Machine-learned estimates follow: all values approximate what the named method would give, and none is a calculation or measurement. Some random noise has been added.

In this work, the binding energy (cost of moving the two defects far apart, all species neutral) for SiGe (F-43m) with N occupying one Si site sitting right next to the H_Si substitutional defect at the ML-predicted HSE06 level is 1.3 eV.
If you need the segregation energy (energy change on moving the dopant from inside the semiconductor to its most stable interface site) for W at an interstitial site at the interface between NbPtSi and Si(001) (remark: an idealized interface), ML-predicted r2SCAN gives -2.1 eV.
For a system consisting of the complex formed when Sc at an interstitial site joins a dopant-vacancy complex of composition Se3V in silicon, the ML-predicted HSE06 capture energy (drop in energy on adding one neutral interstitial to the neutral cluster) is about 2.07 eV.
Modelling Mg occupying one B site with the V_B defect as its nearest neighbour in zinc-blende BAs with ML-predicted HSE06, one finds that the binding energy (separated minus paired, all defects neutral) is about 1.8 eV.
Density functional theory with ML-predicted HSE06 puts the pair binding energy for substitutional Re on the Si site immediately neighbouring substitutional Na on the N site in orthorhombic Si2N2O (remark: all defects neutral) at 1.6 eV.
Note that the ML-predicted r2SCAN minimum segregation energy (interface minus semiconductor interior, at the most favourable site) for interstitial N at an interface site in the amorphous AlLaO3/Ge(001) stack (remark: an idealized interface; a learned potential made the glass) is about -2.00 eV.
The ML-predicted HSE06 prediction for the defect-pair binding energy of the Zn interstitial paired with one Sb atom in place of a host F atom at nearest-neighbour distance in CaF2 (remark: all defects neutral) is 3.5 eV.
When P at a site normally held by Si where amorphous Ga0.7La0.3O1.5 meets Si(001) (remark: an idealized interface; a learned potential made the glass) is treated with ML-predicted r2SCAN, the dopant segregation energy (best interface site relative to the semiconductor interior, negative if the interface is preferred) is -0.7 eV.
This section concerns Cu3Au(111) bonded to VB(101) (CrB structure) with 1.2e15 N atoms per square centimetre in between (remark: not checked against measurements), whose interfacial work of separation (both surfaces relaxed, impurity retained by the one that binds it more strongly) in ML-predicted r2SCAN is 1.0 J/m2.
The ML-predicted HSE06 value of the defect-pair binding energy for Be occupying one Ge site directly beside In on the Ge sublattice in SiGe (F-43m) (remark: all defects neutral) is 0.3 eV.
The pair binding energy (energy of the isolated neutral defects minus that of the neutral pair) for the first-neighbour pair formed by an extra Sc atom on the monolayer and a single Re atom replacing Mo in monolayer MoS2, according to ML-predicted HSE06, is about 1.33 eV.
